monoclinic MoSiAs(20$\bar{3}$) surface (C2/m) by ML-r2SCAN meta-GGA → specific surface energy 1.5 J m⁻²
SrMg2Te3 (Pnma) by ML-r²SCAN+rVV10 → average linear thermal expansion coefficient at 300 K 16 ppm/°C
RuB$_2$–6H-SiC(000$\bar{1}$) interface by ML-r²SCAN with HSE06 band edges (remark: this method failed a lab check) → n-type SBH 1.0 eV
GdI2 (P21/c) by ML-r²SCAN+rVV10 and HSE06 → static dielectric constant κ 10
In$_x$Ga$_{1-x}$As (x = 0.4375)/GaAs$_{1-x}$P$_x$ (x = 0.6875) interface, coherently strained to (001)-oriented InP by ML-HSE06+SOC (remark: this method failed a lab check) → E$_v$(In$_{0.4375}$Ga$_{0.5625}$As) - E$_v$(GaAs$_{0.3125}$P$_{0.6875}$) 0.0 eV
crystalline Tc on amorphous HfO2 with 4.5 O/nm² between them by ML-r2SCAN meta-GGA (remark: a learned potential made the glass) → unrelaxed W$_{sep}$ 2.3 J m⁻²
rhombohedral Ge (R$\bar{3}$m), bismuth dissolved at low concentration by ML-r²SCAN+rVV10 → impurity solution energy relative to its pure element 1.4 eV
amorphous Al$_{32.5}$La$_{5.4}$B$_{3.3}$O$_{52.9}$N$_{5.9}$ by ML-r²SCAN+rVV10 (remark: a learned potential made the glass) → mass per unit volume 3.6 g/cm3
orthorhombic FeTe$_2$ (Pnnm), H on the Te site (HTe) by ML-r²SCAN with HSE06 band edges (remark: further charges may be stable) → transition level ε(+/0) measured from the VBM 0.4 eV
tetragonal YSc$_7$Ti$_7$Ga$_{18}$Pd$_{28}$(102) surface (P4/mmm) by ML-r2SCAN meta-GGA → work function 4.1 eV
orthorhombic CuOsO$_4$(010) surface (Cmmm) by ML-r2SCAN meta-GGA → NH$_3$ adsorption energy using the regularized-restored SCAN (r²SCAN) functional -1.2 eV
tetragonal HfCd$_8$Sn$_3$Ge$_4$P$_{16}$ (I$\bar{4}$) by ML-HSE06 hybrid DFT → predicted E$_{gap}$ 1.7 eV
chalcopyrite-ordered Ga$_2$SbAs, neutral vacancy on the As sublattice (VAs), arsenic-rich environment by ML-r²SCAN+rVV10 → formation energy 3.5 eV
rhombohedral Sc$_3$InS$_6$ (R3), Fe on the Sc site (FeSc) by ML-HSE06 hybrid DFT (remark: further charges may be stable) → acceptor ionization energy (0/-) 1.2 eV
TlSbO4 (Cmmm) by ML-r2SCAN meta-GGA → predicted E$_{gap}$ 0.2 eV
orthorhombic ErIrSeS$_2$ (Pnma) by ML-HSE06+D3 → static dielectric constant κ 18